Estimated by a model fitted to DFT

crystal & space group & case & functional & remark & result \\
\hline
α-quartz SiO2 & P3221 & zinc dopant on a silicon site adjacent to a carbon dopant on an oxygen site & ML-HSE & - & complex binding energy (Fermi energy at mid-gap, positive if bound) 1.98 eV \\
cubic Y2O3 & - & tellurium dopant on an oxygen site adjacent to a lanthanum dopant on an yttrium site & ML-estimated HSE & - & complex binding energy (La(Y)[0] + Te(O)[+4] → (La(Y)–Te(O))[+4], positive if bound) 0.41 eV \\
cubic diamond (C) & - & indium at a substitutional site adjacent to barium at a substitutional site & ML-HSE & shallow levels aren't counted & (-1/-2) thermodynamic transition level above the valence band edge 5.16 eV \\
ordered Hf0.5Zr0.5O2 & Pc & hydrogen interstitial adjacent to a carbon dopant on a zirconium site, an ordered alloy & ML-predicted HSE & shallow levels aren't counted & (+1/-1) thermodynamic transition level above the valence band edge 3.46 eV \\